Approximate values from a learned model (not simulated directly).

With ML-DFT-r2SCAN, we obtain for LaSbO4 in Pmma a formation energy per atom of -2.5 eV per atom.
With ML-DFT-HSE06, we obtain for C11H10N2O3 in P21/m a predicted bandgap of 3.2 eV.
With ML-DFT-r2SCAN, we obtain for TiZr6Fe2 intermetallic in C2/m a predicted bandgap of 0.0 eV.
With ML-DFT-HSE06, we obtain for Cl incorporated on the O sublattice in CdZn7(O2)8 in R-3 (remark: further charges may be stable) an E(+/0) - E_VBM of 1.0 eV.
Calculations on amorphous Ge28Sb32Se40 with ML-r²SCAN with HSE06's shift (remark: a learned potential made the glass; this method failed a lab check) yield a predicted optical band gap (Tauc) of 0.6 eV.
With ML-r²SCAN+rVV10, we obtain for the (1 0 3) facet of Rb4CrS4 (rubidium chromium sulfide) in P42/nmc an ionization potential of 3.0 eV.
Calculations on tetragonal Sr3Ti2O7(001) covered by orthorhombic RuP2(010) with ML-r²SCAN+rVV10 with HSE06 band edges yield a valence band offset ΔE_v (positive if lower in Sr3Ti2O7) of 0.0 eV.
With ML-r²SCAN with HSE06 band edges, we obtain for O vacancy in Zn3(PO4)2 in P21/c (in the growth that favours it most) (remark: further charges may be stable) a defect formation enthalpy with the Fermi energy at midgap of 1.2 eV.
With ML-r²SCAN with HSE06's shift, we obtain for amorphous 33.3Ta2O5·61.1ZrO2·5.6Lu2O3 (remark: a learned potential made the glass; this method failed a lab check) a predicted optical band gap (Tauc) of 4.8 eV.
With ML-r²SCAN+rVV10, we obtain for CsMnZrS3 (cesium manganese zirconium sulfide) in Cmcm a formation energy per atom of -1.6 eV per atom.
Calculations on amorphous La0.61Si0.39O0.812N0.588 with ML-r²SCAN+rVV10 (remark: a learned potential made the glass) yield a formation energy per atom (E_form) of -2.6 eV per atom.
Calculations on pyrochlore-type La2Zr2O7(110) covered by orthorhombic Ca3VN3(100) with ML-r²SCAN+rVV10 with HSE06 band edges yield a valence band offset ΔE_v (positive if lower in La2Zr2O7) of 3.4 eV.
Calculations on the (111) surface of Y4Ir3Ge in P4/mmm with ML-DFT-r2SCAN yield a surface energy of 1.3 J m⁻².
With ML-r²SCANh, we obtain for Nb2Ga4FeNi2O21 in P-1 (remark: without LO-TO splitting) a maximum zone-center phonon frequency (no LO-TO splitting) of 1147 cm-1.
With ML-DFT-r2SCAN, we obtain for AuGa2/Ga2AsSb(110) an energy per unit interface area of 0.6 J m⁻².
Calculations on trigonal BiPO4(10-10) with a tetragonal SrHCl(001) overlayer with ML-r²SCAN+rVV10 (remark: this method failed a lab check) yield a work of separation of 0.3 J m⁻².
Calculations on an AlGaAs (Al content 87.5%)/Al0.5Ga0.5As0.9375P0.0625 heterostructure, coherently strained to (001)-oriented In0.375Al0.625As with ML-HSE06 + spin-orbit coupling (remark: this method failed a lab check) yield a conduction band offset ΔE_c (positive if lower in Al0.875Ga0.125As) of 0.1 eV.
With ML-r²SCAN, quasi-harmonic to first order, we obtain for FeGa3 intermetallic in P-3m1 a r²SCAN orientation-averaged coefficient of linear thermal expansion at 300 K of 11 ×10⁻⁶ K⁻¹.
Calculations on amorphous 80SiO2·20SrO with ML-DFT-r2SCAN (remark: a learned potential made the glass) yield a formation energy per atom (ΔE_f) of -3.0 eV per atom.
Calculations on a neutral vacancy on the O sublattice in C12H13N3O3 in P-1 (in the oxygen-rich limit) with ML-DFT-r2SCAN yield an E_form of 1.8 eV.
Calculations on C10H8BrNO3 in P21 with ML-r²SCAN+rVV10 yield an effective mass of electrons of 7 m_e.
Calculations on amorphous W46Al22Hf11Si21 with ML-DFT-r2SCAN (remark: a learned potential made the glass; the modulus is about 15% above a fully relaxed glass's) yield a modulus of elasticity in tension of 191 GPa.
With ML-DFT-r2SCAN, we obtain for a dilute Ni solute in Mo in Im-3m an E_sol relative to the pure solute element of 0.9 eV.
Calculations on In2PaI4Cl2 in C2/m with ML-r²SCAN+rVV10 yield an effective mass of electrons of 6 m_e.